Values estimated by a neural network

When Nb4Sc2Zr6C3N9 [P-3c1, No. 165] is calculated with ML-r2SCAN meta-GGA, the shear modulus μ is 175 GPa.

We ran ML-r2SCAN+U on ScNbAl2Ni8O15 [P4/nmm] and found that its shear modulus μ is 96 GPa.

We ran ML-r2SCAN+rVV10 on Mg4CdIn2Ga4O24Sb4 [C2/m, No. 12] and found that its shear modulus μ is 77 GPa.

When SrBaTe2 [R-3m, No. 166] is calculated with ML-r2SCAN meta-GGA, the shear modulus μ is 19.9 GPa.

We ran ML-r2SCAN meta-GGA on Y3Se2S2 [C2/m, No. 12] and found that its shear modulus μ is 36.5 GPa.

We ran ML-r2SCAN+U on SbCrGeS5 [P-1] and found that its shear modulus μ is 17.2 GPa.

When Sc6Te2Al [Immm, No. 71] is calculated with ML-r2SCAN meta-GGA, the shear modulus μ is 40.0 GPa.

When Ag2Ca2SrCl8 [C2/m, No. 12] is calculated with ML-r2SCAN meta-GGA, the shear modulus μ is 7.4 GPa.

We ran ML-r2SCAN meta-GGA on Ni2Co7Zr4Mg2Te2 [Ibam, No. 72] and found that its shear modulus μ is 61 GPa.

We ran ML-r2SCAN meta-GGA on OsLaAsO [F-43m, No. 216] and found that its shear modulus μ is 42.9 GPa.

When RhHf2Si2C2 [P-3m1, No. 164] is calculated with ML-r2SCAN meta-GGA, the shear modulus μ is 96 GPa.

When MnZn8Ge8Sb3Pb20 [I4mm, No. 107] is calculated with ML-DFT (PBEsol), the shear modulus μ is 20.7 GPa.

We ran ML-r2SCAN meta-GGA on HfNiMgAl [F-43m] and found that its shear modulus μ is 57 GPa.

We ran ML-r2SCAN+rVV10 on BeGeAs2 [I-42d] and found that its shear modulus μ is 58 GPa.

We ran ML-r2SCAN meta-GGA on CaLaCu2Pt2 [P-3m1] and found that its shear modulus μ is 25.8 GPa.

We ran ML-r2SCAN meta-GGA on VNaF6 [R-3, No. 148] and found that its shear modulus μ is 9.3 GPa.

We ran ML-r2SCAN+rVV10 on Ba3BiI3 [I4132, No. 214] and found that its shear modulus μ is 9.1 GPa.

We ran ML-r2SCAN meta-GGA on CrAlY2O6 [P21/c, No. 14] and found that its shear modulus μ is 112 GPa.

When Sn3BPH20C15 [R3m, No. 160] is calculated with ML-r2SCAN+rVV10, the shear modulus μ is 9.4 GPa.

We ran ML-r2SCAN meta-GGA on Ca3Sc3In18Co6Cu8 [P312] and found that its shear modulus μ is 42.1 GPa.

We ran ML-r2SCAN+rVV10 on PtSr4O5 [I4/m, No. 87] and found that its shear modulus μ is 57 GPa.

We ran ML-DFT (PBEsol) on PaScTl2Te4 [P2/m, No. 10] and found that its shear modulus μ is 18.2 GPa.

We ran ML-r2SCAN meta-GGA on Y9AgSn2Ge4Ru2 [Pnma] and found that its shear modulus μ is 41.6 GPa.

We ran ML-r2SCAN meta-GGA on Sc3Si6PtW14Au2 [P4mm, No. 99] and found that its shear modulus μ is 110 GPa.